Machine-learning estimates, not calculations

We ran ML-estimated HSE06 on a complex of Ba at a Hf site and an extra, interstitial O atom in monoclinic HfO2 (P21/c) (remark: shallow levels aren't counted) and found that its +1/0 thermodynamic level (from VBM) is 0.84 eV.